Estimates for ideal, clean interfaces

We ran estimated r2SCAN+rVV10 on the orthorhombic Ca$_{2}$Si(001)/monoclinic ZnWO$_{4}$(010) interface and found that its work of interfacial separation is 1.33 J/m².

When the α-Po(100)/cubic HoTl(110) interface is calculated with estimated r2SCAN+rVV10, the work of interfacial separation is 1.49 J/m².

We ran estimated r2SCAN+rVV10 on the cubic CdS(100)/defect chalcopyrite ZnIn$_{2}$Se$_{4}$(100) interface and found that its work of interfacial separation is 0.99 J/m².

We ran estimated r2SCAN+rVV10 on the hexagonal ZrB$_{2}$(0001)/orthorhombic SrRuO$_{3}$(100) interface and found that its work of interfacial separation is 4.03 J/m².

When the L12 NbRh$_{3}$(111)/cubic TbHg(110) interface is calculated with estimated r2SCAN+rVV10, the work of interfacial separation is 3.25 J/m².

When the orthorhombic SrNbO$_{3}$(101)/cubic LaPt$_{2}$(100) interface is calculated with estimated r2SCAN+rVV10, the work of interfacial separation is 2.55 J/m².

When the tetragonal Sn(100)/CaCu5-type YCo$_{5}$(11$\bar{2}$1) interface is calculated with estimated r2SCAN+rVV10, the work of interfacial separation is 2.86 J/m².

We ran estimated r2SCAN+rVV10 on Pm-3m TiRu(111) on Fm-3m NbC(100) and found that its work of interfacial separation is 3.39 J/m².